Machine-learning estimates, not calculations

ML-estimated r2SCAN+rVV10 gives hexagonal TiB2(10-12)/emplectite BiCuS2(001) (remark: this method failed a lab check: work of separation) a work of interfacial separation of 3.01 J m-2. ML-estimated r2SCAN+rVV10 predicts that Ni2Si(100) (Co2Si type) covered by Cd(0001) (remark: this method has passed no lab check, and failed one on pairs that react) has a work of separation (WoS) of 1.97 J m-2. ML-estimated r2SCAN+rVV10 gives body-centered tetragonal In(110)/cubic NaBr(100) (remark: this method failed a lab check: work of separation) a work of interfacial separation of 0.25 J m-2. ML-estimated r2SCAN+rVV10 predicts that monoclinic MoO2(10-1)/hexagonal MoS2(0001) (remark: this method failed a lab check: work of separation) has a work of interfacial separation of 0.27 J m-2.